| Formula | Space group | System | Theory | Result |
|---|---|---|---|---|
| monoclinic Ge4Au3Cu2 | C2/m | - | ML-r²SCAN | E_coh (SOC) 3.63 eV per atom |
| trigonal Ag2ZnLu5PS12 | P3 | - | ML-r²SCAN | IR intensity of the most intense mode 1536 km/mol |
| cubic Hg3Sr | Pm-3m | - | ML-r²SCAN | equivalent Debye temperature for the first phonon frequency moment 125 K |
| Ag15Cu2Ga15O32 | C2/m | - | ML-r²SCAN | mean atomic volume 11.9 Å³ per atom |
| triclinic MoMnCsO4F | P-1 | - | ML-HSE06 | magnetisation μ0M 0.000 T |
| monoclinic AlCuSr2F9 | P21 | - | ML-r²SCAN+U | mass per unit volume 4.30 g cm⁻³ |
| orthorhombic Mn8Zn3Y3 | Immm | - | ML-r²SCAN | average interband ε₂ between 800 and 2500 nm 38.9 |
| monoclinic SiS2 (silicon disulfide) | P21/c | (110)-oriented surface, from the bulk band edges | ML-HSE06 | E_vac − E_CBM 3.56 eV |
| tetragonal TlFr3As2 | P4/mmm | - | ML-r²SCAN+rVV10 | mean atomic volume 43.8 Å³ per atom |
| V2Au3 | Pmmn | - | ML-r²SCAN | ε2^inter(1 eV) 30.7 |
| tetragonal Tl2CdLi3 | P4/mmm | - | ML-r²SCAN | ε2^inter(1 eV) 24.9 |
| Ac2BrF5 | Immm | - | ML-r²SCAN + SOC | coefficient α of the linear-in-k spin splitting in the conduction band 0.0000 eV Å |
| orthorhombic Zn2ZrSc2 | Cmcm | - | ML-r²SCAN | universal anisotropy 1.37 |
| Y4CoAu3 | P4/mmm | - | ML-r²SCAN | ε2^inter(1 eV) 23.3 |
| monoclinic Co(NH3)6(SeCN)Cl2 | C2/m | - | ML-r²SCAN+rVV10 shifted to the HSE06 gap | double refraction for 589 nm light 0.165 |
| P213 CoSi(100) on Fm-3m PbTe(111) | - | - | ML-r²SCAN+rVV10 | shortest interatomic distance across the interface 2.60 Å |